a tetragonal Nb$_5$Ge$_3$ (110)/orthorhombic gadolinium aluminate (100) Schottky contact was studied in ML-r2SCAN+rVV10 with HSE06 band edges (remark: this method failed a lab check; 4f levels left out), where its electron barrier equals 2.50 eV. Within ML-HSE06, the (1 0 0) face of barium aluminum oxide (BaAl$_4$O$_7$) (Pnma, No. 62) (from the bulk band edges) is found to have an ionization energy of 7.05 eV. Within ML-r2SCAN+U, Mg$_7$ZnFe$_{22}$Co$_3$O$_{44}$ (P2$_1$/c, No. 14) is found to have a bulk modulus of 182 GPa. a-ZnO-Ga$_2$O$_3$-SnO$_2$ (molar ratio 86.8:9.9:3.3) was studied in ML-r2SCAN+rVV10 (remark: a learned potential made the glass), where its density equals 5.50 g/cm³. Within ML-HSE06 + SOC, a cadmium selenide/In$_{0.875}$Al$_{0.125}$As heterostructure, coherently strained to (001)-oriented GaAs (remark: this method failed a lab check) is found to have a hole barrier from the first layer into the second of -0.80 eV. Within ML-r2SCAN with hybrid band edges, amorphous ZnO on InGaSb2 (remark: a learned potential made the glass; this method failed a lab check) is found to have an electron barrier of 0.43 eV. Within ML-r2SCAN+rVV10 with HSE06 band edges, Pnnm RuSb2(010) on Cm InGa3N4(010) [wurtzite (11-20)] is found to have a valence offset (film less substrate) of 1.14 eV. Within ML-r2SCAN+rVV10 with HSE06 band edges, titanium diselenide/ML molybdenum diselenide (remark: this method failed a lab check) is found to have an electron barrier of 1.54 eV. A carbon-for-boron substitution in Li$_3$BO$_3$ (P2$_1$/c, No. 14) was studied in ML-HSE06 (remark: further charges may be stable), where its transition level above valence band (0/-1) equals 4.92 eV. CuZn (110)/lanthanum indate (010) was studied in ML-r2SCAN+rVV10 with HSE06 band edges, where its electron barrier equals 1.89 eV. Within ML-r2SCAN, a neutral gallium-site vacancy in PtAu$_3$Ga$_2$ intermetallic (Cmc2$_1$, No. 36) (Ga-rich) is found to have a formation energy of 0.97 eV. potassium lithium aluminum oxide (K$_4$LiAlO$_4$) (Pbca, No. 61) was studied in ML-r2SCAN, where its electron effective mass equals 0.49 electron masses. Within ML-r2SCAN, Sr$_3$Mg$_2$ intermetallic (P4/mbm, No. 127) is found to have a predicted band gap of 0.00 eV. Within ML-r2SCAN with HSE06's shift, a-Al$_{31}$Te$_{30}$Se$_{27}$In$_{12}$ (remark: a learned potential made the glass; this method failed a lab check) is found to have a predicted Tauc gap of 1.52 eV. Within ML-r2SCAN+rVV10, bilayer Sb2Se2S (remark: this method failed a lab check) is found to have a work of separation of 0.297 J/m². CaCdSeS (Cm, No. 8) was studied in ML-GW (G0W0@r2SCAN), where its predicted band gap equals 3.24 eV. a gallium antimonide/In$_{0.25}$Al$_{0.75}$As$_{0.1875}$Sb$_{0.8125}$ heterostructure, coherently strained to (001)-oriented InAs was studied in ML-HSE06 + SOC (remark: this method failed a lab check), where its hole barrier from the first layer into the second equals 0.38 eV. Within ML-r2SCAN, a dilute Cu dopant in bcc Ta is found to have a heat of solution from its element of 0.69 eV. a-TeO$_2$–In$_2$O$_3$–TiO$_2$–Ga$_2$O$_3$ (41.6 mol% TeO$_2$, 18.8 mol% In$_2$O$_3$, 28.6 mol% TiO$_2$, 11 mol% Ga$_2$O$_3$) was studied in ML-r2SCAN (remark: a learned potential made the glass), where its static dielectric constant equals 17.7. Within ML-r2SCAN+rVV10, the (1 3 1) face of strontium lanthanum copper telluride (SrLaCuTe$_3$) (Cmcm, No. 63) is found to have an ionization energy of 4.49 eV. Within ML-r2SCAN, the (0001) face of cesium strontium telluride (Cs$_2$SrTe$_2$) (R$\bar{3}$m, No. 166) is found to have an ionization energy of 2.07 eV. Within ML-HSE06, the (001) surface of PrCrSe3 (Pnma) (from the bulk band edges) (remark: 4f levels left out) is found to have an ionization energy of 4.74 eV. Within ML-r2SCAN+rVV10, the ZrNI bilayer (remark: this method failed a lab check) is found to have a work of separation of 0.261 J/m². HgAt$_2$ (Pbca, No. 61) was studied in ML-r2SCAN, where its predicted band gap equals 1.18 eV. Within ML-r2SCAN, the (100) surface of Ca2CuPbO3S (P4/nmm) is found to have a work function of 4.05 eV. Within an ML model of a learned potential, a-As$_{43}$S$_{32}$Te$_{14}$Ga$_{11}$ is found to have a density of 4.13 g/cm³. Pt(111) on Li3PO4(110) (lithiophosphate structure) was studied in ML-r2SCAN+rVV10 with HSE06 band edges, where its electron barrier equals 5.42 eV. Within ML-r2SCAN, WN on InGaP2(001) is found to have an interface energy of -1.10 J/m². Within ML-r2SCAN, barium lanthanum gold sulfide (BaLaAuS$_3$) (Cmcm, No. 63) (temperature: 300) is found to have a mean lattice thermal conductivity with one isotope of each element at 300 K by the Boltzmann equation in r2SCAN of 1.09 W/(m K). Within ML-HSE06, Rb2NbCl6 (Fm-3m) is found to have a predicted band gap of 1.47 eV. HfZrB$_2$As (I$\bar{4}$m2, No. 119) was studied in ML-r2SCAN, where its shear modulus equals 128 GPa. Within ML-r2SCAN+U+rVV10, (NH$_4$)$_2$SnF$_6$ (P6$_3$mc, No. 186) is found to have a formation energy of -1.55 eV per atom.